Estimated by a model fitted to DFT

formula & method & remark & result \\
\hline
body-centered cubic Nb(110)/tetragonal PbTiO3(100) stack & ML-estimated r2SCAN+rVV10 & this method failed a lab check: work of separation & interface separation energy 2.5 J/m2 \\
Y(0001) on BeO(11−20) (wurtzite structure) & ML-estimated r2SCAN+rVV10 & this method failed a lab check: a work of adhesion's change between two substrates & work of interfacial separation per unit area 1.2 J/m2 \\
cubic BaSnO3(100)/cubic AlAs(100) stack & ML-estimated r2SCAN+rVV10 & - & interface separation energy 2.3 J/m2 \\
cementite-type Cr3C(001)/cubic Si(100) stack & ML-estimated r2SCAN+rVV10 & this method failed a lab check: work of separation & interface separation energy 3.9 J/m2 \\
orthorhombic Pt2Ge3(100)/monoclinic SrBiO3(011) stack & ML-estimated r2SCAN+rVV10 & this method failed a lab check: work of separation & interface separation energy 1.6 J/m2 \\
orthorhombic CuTe(001)/tetragonal Sn(100) stack & ML-estimated r2SCAN+rVV10 & - & interface separation energy 0.4 J/m2 \\
Pnma Co2Si(101) on P63/mcm Ti5Si3(10-11) & ML-estimated r2SCAN+rVV10 & - & interface separation energy 4.7 J/m2 \\
cubic TiRu(111)/tetragonal Ba2HfS4(101) stack & ML-estimated r2SCAN+rVV10 & this method failed a lab check: work of separation & interface separation energy 2.4 J/m2 \\
NaCl-type InTe(100)/orthorhombic MoP2(010) stack & ML-estimated r2SCAN+rVV10 & - & interface separation energy 0.7 J/m2 \\
cubic InAs(110)/3R-CuCrO2(01-12) stack & ML-estimated r2SCAN+rVV10 & - & interface separation energy 1 J/m2 \\
trigonal Sc2C(01-11)/cubic SiC2N4(110) stack & ML-estimated r2SCAN+rVV10 & this method failed a lab check: work of separation & interface separation energy 1.2 J/m2 \\
tetragonal TiGa3(001)/rhombohedral Ni3Se2(10-11) stack & ML-estimated r2SCAN+rVV10 & - & interface separation energy 2 J/m2 \\
orthorhombic YSi(111)/monoclinic Pt3Si(11-1) stack & ML-estimated r2SCAN+rVV10 & - & interface separation energy 3.2 J/m2 \\
Fm-3m TaC(100) on Pm-3m AuZn(100) & ML-estimated r2SCAN+rVV10 & - & interface separation energy 2.8 J/m2 \\
fcc Cu(111)/high-temperature BaGeO3(001) stack & ML-estimated r2SCAN+rVV10 & this method failed a lab check: work of separation & interface separation energy 0.7 J/m2 \\
cubic Mo3Ga(110)/orthorhombic Cu3Sn(100) stack & ML-estimated r2SCAN+rVV10 & - & interface separation energy 3.7 J/m2 \\
Fm-3m Au(100) on I-42d MgGeP2(100) & ML-estimated r2SCAN+rVV10 & this method failed a lab check: work of separation & interface separation energy 1.8 J/m2 \\
orthorhombic SiS2(010)/cubic BaO(100) stack & ML-estimated r2SCAN+rVV10 & - & interface separation energy 0.2 J/m2 \\
P4/mmm NbIr(101) on F-43m TaRuSb(110) & ML-estimated r2SCAN+rVV10 & this method failed a lab check: work of separation & interface separation energy 3.6 J/m2 \\
Pm-3m PrCd(100) on Cmce BaB2Se6(001) & ML-estimated r2SCAN+rVV10 & this method failed a lab check: work of separation & interface separation energy 2.8 J/m2 \\
α-Tl(0001)/monoclinic CoGe(001) stack & ML-estimated r2SCAN+rVV10 & - & interface separation energy 2 J/m2 \\
cubic LaRh2(110)/face-centered cubic Au(110) stack & ML-estimated r2SCAN+rVV10 & - & interface separation energy 3.1 J/m2 \\
R-3m BaTiF6(01-12) on P41212 TeO2(100) & ML-estimated r2SCAN+rVV10 & - & interface separation energy 0.5 J/m2 \\
cubic Co2MnSi(111)/hexagonal La(0001) stack & ML-estimated r2SCAN+rVV10 & - & interface separation energy 3.8 J/m2 \\